Values estimated by a neural network for real and hypothetical materials (not simulated directly):

Within ML-r²SCAN, amorphous Si46Al39Sc15 oxynitride with 35% N (remark: a learned potential made the glass) is found to have a formation energy per atom (ΔE_f) of -2.4 eV per atom. Within ML-r²SCAN, a crystalline W3AlC4/a-HfSiO4 stack (remark: a learned potential made the glass) is found to have a work of separation W_sep without relaxation of 1.1 J/m^2. Within ML-r2SCAN on a learned potential's paths, Ba vacancy hopping in BaLu2O4 (Cmcm, no. 63) (ion charge: 2, path: the easiest) is found to have a migration barrier of 1.0 eV. Within ML-r²SCAN, a neutral Nd vacancy in NdPt3O6 (Cmmm) (Nd-rich) is found to have an energy of formation of 9.0 eV. Within ML-r2SCAN+rVV10, non-crystalline titanium niobium oxide (Ti0.69Nb0.31O2.155) (remark: a learned potential made the glass) is found to have a dens. of 4.2 g cm⁻³. non-crystalline Te-Sb-Ga (26 at.% Sb and 25 at.% Ga, balance Te) was studied in ML-HSE06 (remark: a learned potential made the glass), where its predicted electronic gap not counting tail states equals 1.5 eV. LaY2W2N7 (Cmc21) was studied in ML-r²SCAN (remark: without LO-TO splitting), where its highest phonon wavenumber at q = 0 (without LO–TO splitting) equals 938 cm-1. Within ML-r2SCAN+rVV10, SiO2 (01-11) [P3221] with a Pd2Ge (10-10) [P-62m] overlayer (remark: this method failed a lab check) is found to have an interface separation energy of 1.3 J/m^2.